Machine-learning estimates, not calculations

When a film of I4/mmm NbPd₃(001) on I4₁/a strontium molybdate (001) is calculated with ML-estimated r2SCAN+rVV10 (remark: this method failed a lab check: work of separation), the work of separation is 2.17 J/m². When the TiO2-terminated barium titanate (001)–AgMg(110) interface is calculated with ML-estimated r2SCAN+rVV10 (remark: this method failed a lab check: a work of adhesion's change between two substrates), the work of separation is 1.53 J/m². We ran ML-estimated r2SCAN+rVV10 on I4/mmm TaNi2(110) on I4/mcm Cr5B3(001) and found that its work of separation is 5.37 J/m². When a film of Fm3̄m copper(110) on Pm3̄m TbHg(111) is calculated with ML-estimated r2SCAN+rVV10, the work of separation is 2.65 J/m². When F-43m ZnS(100) on I41/a BaWO4(112) is calculated with ML-estimated r2SCAN+rVV10, the work of separation is 0.69 J/m². When a film of I4₁/amd tin(100) on Pm3̄m trinickel silicide (110) is calculated with ML-estimated r2SCAN+rVV10, the work of separation is 3.29 J/m². We ran ML-estimated r2SCAN+rVV10 on a film of P4/mmm NbIr(101) on P3̄m1 Hf₂N₂S(0001) (remark: this method failed a lab check: work of separation) and found that its work of separation is 2.5 J/m². When a film of P6₃/mmc manganese telluride (101̄0) on Pnnm ruthenium diantimonide (010) is calculated with ML-estimated r2SCAN+rVV10, the work of separation is 0.67 J/m². When a film of Cmcm La₃TaO₇(100) on Fd3̄m carbon(100) is calculated with ML-estimated r2SCAN+rVV10, the work of separation is 1.33 J/m². We ran ML-estimated r2SCAN+rVV10 on a film of P6̄2m tantalum nitride (101̄0) on Fm3̄m scandium dodecaboride (110) and found that its work of separation is 4.16 J/m². When Cmcm AgCuS(001) on P-3m1 BaMg2As2(0001) is calculated with ML-estimated r2SCAN+rVV10, the work of separation is 1.17 J/m². When a film of P6₃/mmc Ru₂B₃(101̄2) on Cmcm indium vanadate (010) is calculated with ML-estimated r2SCAN+rVV10 (remark: this method failed a lab check: work of separation), the work of separation is 1.77 J/m². We ran ML-estimated r2SCAN+rVV10 on a film of Fm3̄m sodium chloride (110) on I4/mmm Ba₂ZrO₄(001) and found that its work of separation is 0.52 J/m². We ran ML-estimated r2SCAN+rVV10 on a film of P6/mmm YCu₅(0001) on Pm3̄m VTc(111) and found that its work of separation is 3.54 J/m². We ran ML-estimated r2SCAN+rVV10 on a film of P6₃/mmc nickel antimonide (101̄0) on I4₁/amd yttrium disilicide (001) and found that its work of separation is 1.29 J/m². We ran ML-estimated r2SCAN+rVV10 on a film of Pnma dinickel germanide (100) on P4̄2₁c tetrapalladium sulfide (001) and found that its work of separation is 3.64 J/m². We ran ML-estimated r2SCAN+rVV10 on Im-3m Ta(110) on Pm-3m FeRh(100) and found that its work of separation is 4.41 J/m². We ran ML-estimated r2SCAN+rVV10 on a film of Im3̄m sodium(110) on P2₁/m tantalum triselenide (101̄) and found that its work of separation is 1.11 J/m². When the zirconium carbide (110)–titanium nitride (001) interface is calculated with ML-estimated r2SCAN+rVV10 (remark: this method has passed no lab check, and failed one on pairs that react), the work of separation is 2.58 J/m². When a film of P2₁/c Pd₇Se₂(001) on I4mm BST50(110) [perovskite (100)] is calculated with ML-estimated r2SCAN+rVV10 (remark: this method failed a lab check: work of separation), the work of separation is 1.19 J/m². We ran ML-estimated r2SCAN+rVV10 on Fm-3m GeTe(100) on P42/mnm MnO2(100) and found that its work of separation is 0.96 J/m². We ran ML-estimated r2SCAN+rVV10 on the BaO-terminated barium titanate (001)–magnesium(0001) interface (remark: this method failed a lab check: a work of adhesion's change between two substrates) and found that its work of separation is 0.43 J/m². When a film of P3̄m1 hafnium disulfide (0001) on P6₃mc copper(I) iodide (101̄0) is calculated with ML-estimated r2SCAN+rVV10, the work of separation is 0.17 J/m². We ran ML-estimated r2SCAN+rVV10 on a film of P6̄m2 tungsten carbide (101̄0) on Cmcm barium zinc oxysulfide (110) (remark: this method failed a lab check: work of separation) and found that its work of separation is 1.54 J/m². We ran ML-estimated r2SCAN+rVV10 on Re(0001) on RuB2(210) (ruthenium diboride structure) (remark: this method has passed no lab check, and failed one on pairs that react) and found that its work of separation is 4.36 J/m². We ran ML-estimated r2SCAN+rVV10 on the lanthanum phosphate (001)–ruthenium aluminide (110) interface (remark: this method failed a lab check: a work of adhesion's change between two substrates) and found that its work of separation is 0.92 J/m². We ran ML-estimated r2SCAN+rVV10 on a film of P4̄m2 InGaSb₂(001) [zincblende (100)] on F4̄3m zinc telluride (100) and found that its work of separation is 0.87 J/m². We ran ML-estimated r2SCAN+rVV10 on P63/mmc Tb(10-11) on Im-3m W(100) and found that its work of separation is 4.08 J/m². When a film of P2₁3 cobalt monosilicide (111) on Fm3̄m Co₂MnAl(111) is calculated with ML-estimated r2SCAN+rVV10, the work of separation is 4.56 J/m². When a film of I4/mmm barium orthostannate (001) on F4̄3m gallium antimonide (110) is calculated with ML-estimated r2SCAN+rVV10, the work of separation is 0.32 J/m². When a film of Pbcn FeAl₃Si₂(100) on P4/mmm iron palladium (001) is calculated with ML-estimated r2SCAN+rVV10, the work of separation is 3.73 J/m². We ran ML-estimated r2SCAN+rVV10 on a film of P6/mmm yttrium disilicide (101̄1) on R3̄m RbSmO₂(0001) (remark: this method failed a lab check: work of separation) and found that its work of separation is 0.3 J/m².